A fitted model's guesses for known or invented materials (not calculations):

1. tetragonal GeO2 (101) with a Li2Se (111) overlayer: ML-r2SCAN+rVV10 with HSE06 band edges valence offset (film less substrate) 2.58 eV
2. InZn2Au [No. 59], (010)-oriented surface: ML-DFT-r2SCAN surface energy 0.64 J/m2
3. LaN [P63mc], Mg on La's site: ML-r2SCAN with HSE06 band edges (remark: further charges may be stable) transition level above valence band (0/-1) 0.21 eV
4. Si5As2 [C2/m]: ML-DFT-r2SCAN static dielectric constant 11.7
5. Sn4Os3Se14 [Pmn21], (110) surface: ML-RPBE adsorption energy of Cl by RPBE -0.18 eV
6. BaTiO3/PbSnO3 heterojunction, pseudomorphic on PbSnO3(001): an ML model of a dielectric-dependent hybrid+SOC (remark: this method failed a lab check) electron barrier from the first layer into the second 0.23 eV
7. ZnIrRu2Si2 [No. 164]: ML-DFT-r2SCAN shear modulus 120 GPa
8. TiAc2SrO6 [No. 14]: ML-DFT-r2SCAN formation energy -3.50 eV/atom